Neural-network predictions for known or invented materials (not simulated directly):

formula	functional	remark	result
AlGaN (Al content 75%)/InAlN (In content 6.25%) interface, (10−10) orientation, at the in-plane lattice constant of Al0.5Ga0.5N	ML-HSE06 + SOC	this method failed a lab check	conduction band offset (In0.0625Al0.9375N relative to Al0.75Ga0.25N) -0.01 eV
In0.375Al0.4375Ga0.1875Sb/InGaAs (In content 87.5%) interface, (001) orientation, at the in-plane lattice constant of In0.375Al0.625As	ML-HSE06 + SOC	this method failed a lab check	conduction band offset (In0.875Ga0.125As relative to In0.375Al0.4375Ga0.1875Sb) -0.91 eV
InAs/MgSe0.8125Te0.1875 on InP(001)	ML-HSE06 + SOC	this method failed a lab check	conduction band offset (MgSe0.8125Te0.1875 relative to InAs) 1.24 eV
In0.0625Al0.75Ga0.1875N/AlGaN (Al content 93.75%) interface, (0001) orientation, at the in-plane lattice constant of ZnO	ML-HSE06 + SOC	this method failed a lab check	conduction band offset (Al0.9375Ga0.0625N relative to In0.0625Al0.75Ga0.1875N) 0.51 eV
InAlAs (In content 18.75%)/In0.8125Ga0.1875As0.0625P0.9375 interface, (001) orientation, at the in-plane lattice constant of InP	ML-HSE06 + SOC	this method failed a lab check	conduction band offset (In0.8125Ga0.1875As0.0625P0.9375 relative to In0.1875Al0.8125As) -0.47 eV
Si/In0.4375Ga0.5625As0.9375Sb0.0625 on GaAs(001)	ML-HSE06 + SOC	this method failed a lab check	conduction band offset (In0.4375Ga0.5625As0.9375Sb0.0625 relative to Si) 0.25 eV
SiGe (Ge content 62.5%)/ZnMgSe (Zn content 81.25%) interface, (001) orientation, at the in-plane lattice constant of Ge	ML-HSE06 + SOC	this method failed a lab check	conduction band offset (Zn0.8125Mg0.1875Se relative to Si0.375Ge0.625) 0.16 eV
InGaAs (In content 75%)/AlGaAs (Al content 18.75%) interface, (001) orientation, at the in-plane lattice constant of In0.375Al0.625As	ML-HSE06 + SOC	this method failed a lab check	conduction band offset (Al0.1875Ga0.8125As relative to In0.75Ga0.25As) 0.54 eV
InAlN (In content 12.5%)/InGaN (In content 25%) interface, (0001) orientation, at the in-plane lattice constant of AlN	ML-HSE06 + SOC	this method failed a lab check	conduction band offset (In0.25Ga0.75N relative to In0.125Al0.875N) -1.27 eV
Al0.6875Ga0.3125As0.5625P0.4375/GaAsP (P content 25%) interface, (001) orientation, at the in-plane lattice constant of Al0.1875Ga0.8125P	ML-HSE06 + SOC	this method failed a lab check	conduction band offset (GaAs0.75P0.25 relative to Al0.6875Ga0.3125As0.5625P0.4375) 0.37 eV
MgS0.8125Se0.0625Te0.125/GaAsP (P content 37.5%) interface, (001) orientation, at the in-plane lattice constant of GaAs	ML-HSE06 + SOC	this method failed a lab check	conduction band offset (GaAs0.625P0.375 relative to MgS0.8125Se0.0625Te0.125) -0.29 eV
AlAs0.5625Sb0.4375/In0.3125Ga0.6875P on GaAs(110)	ML-HSE06 + SOC	this method failed a lab check	conduction band offset (In0.3125Ga0.6875P relative to AlAs0.5625Sb0.4375) 0.36 eV
SiGe (Ge content 87.5%)/InGaP (In content 12.5%) interface, (001) orientation, at the in-plane lattice constant of Al0.75Ga0.25As	ML-HSE06 + SOC	this method failed a lab check	conduction band offset (In0.125Ga0.875P relative to Si0.125Ge0.875) 0.09 eV
SiGe (Ge content 59.375%)/SiGe (Ge content 12.5%) interface, (001) orientation, at the in-plane lattice constant of Ge	ML-HSE06 + SOC	this method failed a lab check	conduction band offset (Si0.875Ge0.125 relative to Si0.40625Ge0.59375) -0.43 eV
InAsP (P content 18.75%)/GaAsSb (Sb content 75%) interface, (001) orientation, at the in-plane lattice constant of InP	ML-HSE06 + SOC	this method failed a lab check	conduction band offset (GaAs0.25Sb0.75 relative to InAs0.8125P0.1875) 0.70 eV
InGaP (In content 18.75%)/AlAs interface, (001) orientation, at the in-plane lattice constant of GaP	ML-HSE06 + SOC	this method failed a lab check	conduction band offset (AlAs relative to In0.1875Ga0.8125P) -0.47 eV
AlSb/InP interface, (001) orientation, at the in-plane lattice constant of GaSb	ML-HSE06 + SOC	this method failed a lab check	conduction band offset (InP relative to AlSb) -0.97 eV
In0.0625Al0.4375Ga0.5N/AlGaN (Al content 56.25%) interface, (0001) orientation, at the in-plane lattice constant of GaN	ML-HSE06 + SOC	this method failed a lab check	conduction band offset (Al0.5625Ga0.4375N relative to In0.0625Al0.4375Ga0.5N) 0.36 eV
InAsP (P content 68.75%)/GaAsSb (Sb content 50%) interface, (001) orientation, at the in-plane lattice constant of Al0.75Ga0.25As0.1875Sb0.8125	ML-HSE06 + SOC	this method failed a lab check	conduction band offset (GaAs0.5Sb0.5 relative to InAs0.3125P0.6875) 0.16 eV
SiGe (Ge content 25%)/SiGe (Ge content 87.5%) interface, (001) orientation, at the in-plane lattice constant of Si0.25Ge0.75	ML-HSE06 + SOC	this method failed a lab check	conduction band offset (Si0.125Ge0.875 relative to Si0.75Ge0.25) 0.56 eV
GaAs/AlGaAs (Al content 37.5%) interface, (110) orientation, at the in-plane lattice constant of Ge	ML-HSE06 + SOC	this method failed a lab check	conduction band offset (Al0.375Ga0.625As relative to GaAs) 0.30 eV
In0.625Al0.25Ga0.125As/GaAsP (P content 50%) interface, (110) orientation, at the in-plane lattice constant of ZnS0.25Te0.75	ML-HSE06 + SOC	this method failed a lab check	conduction band offset (GaAs0.5P0.5 relative to In0.625Al0.25Ga0.125As) 0.03 eV
GaAsSb (Sb content 18.75%)/InP interface, (001) orientation, at the in-plane lattice constant of Ge	ML-HSE06 + SOC	this method failed a lab check	conduction band offset (InP relative to GaAs0.8125Sb0.1875) -0.11 eV
In0.3125Al0.25Ga0.4375As0.25P0.75/Ge interface, (001) orientation, at the in-plane lattice constant of GaAs	ML-HSE06 + SOC	this method failed a lab check	conduction band offset (Ge relative to In0.3125Al0.25Ga0.4375As0.25P0.75) -0.28 eV
GaAs0.5625Sb0.4375/GaAs on GaAs(110)	ML-HSE06 + SOC	this method failed a lab check	conduction band offset (GaAs relative to GaAs0.5625Sb0.4375) -0.05 eV
InPSb (Sb content 12.5%)/GaAsSb (Sb content 81.25%) interface, (001) orientation, at the in-plane lattice constant of GaAs	ML-HSE06 + SOC	this method failed a lab check	conduction band offset (GaAs0.1875Sb0.8125 relative to InP0.875Sb0.125) 0.41 eV
HgMgS (Hg content 68.75%)/InP interface, (001) orientation, at the in-plane lattice constant of MgS0.3125Se0.6875	ML-HSE06 + SOC	this method failed a lab check	conduction band offset (InP relative to Hg0.6875Mg0.3125S) 0.65 eV
In0.5625Al0.1875Ga0.25As/InAlSb (In content 25%) interface, (001) orientation, at the in-plane lattice constant of InAs	ML-HSE06 + SOC	this method failed a lab check	conduction band offset (In0.25Al0.75Sb relative to In0.5625Al0.1875Ga0.25As) 1.09 eV
AlAs/AlGaSb (Al content 18.75%) interface, (001) orientation, at the in-plane lattice constant of InAs	ML-HSE06 + SOC	this method failed a lab check	conduction band offset (Al0.1875Ga0.8125Sb relative to AlAs) 0.37 eV
GaAsP (P content 75%)/GaAs interface, (110) orientation, at the in-plane lattice constant of GaSb	ML-HSE06 + SOC	this method failed a lab check	conduction band offset (GaAs relative to GaAs0.25P0.75) -0.16 eV
AlAs0.4375P0.5625/Si0.75Ge0.25 on GaAs(001)	ML-HSE06 + SOC	this method failed a lab check	conduction band offset (Si0.75Ge0.25 relative to AlAs0.4375P0.5625) -0.20 eV
GaAs/AlGaAs (Al content 43.75%) interface, (110) orientation, at the in-plane lattice constant of Ge	ML-HSE06 + SOC	this method failed a lab check	conduction band offset (Al0.4375Ga0.5625As relative to GaAs) 0.35 eV